ML-DFT (r2SCAN) gives Fe58Ga9Mo8B25 amorphous alloy (at.%) (remark: a learned potential made the glass; the modulus is about 15% above a fully relaxed glass's) a modulus of elasticity of 174 GPa.
ML-r²SCAN+rVV10 gives a-(La2O3)0.316(TeO2)0.529(B2O3)0.088(P2O5)0.066 (remark: a learned potential made the glass) a modulus of elasticity of 51.2 GPa.
ML-r²SCAN+rVV10 gives a-As34Te43Se23 (at.%) (remark: a learned potential made the glass) a modulus of elasticity of 17.4 GPa.
ML-r²SCAN+rVV10 gives a-(ZnO)0.985(P2O5)0.015 (remark: a learned potential made the glass) a modulus of elasticity of 85 GPa.